Estimated by a model fitted to DFT

ML-predicted hybrid DFT (HSE06) run on silicon, tungsten hopping between interstitial positions, q=0 finished: migration barrier = 1.86 eV
estimated hybrid DFT (HSE06) run on 3C-silicon carbide, diffusion of the Ti_C-Va_C complex, q=0 finished: migration barrier = 5.51 eV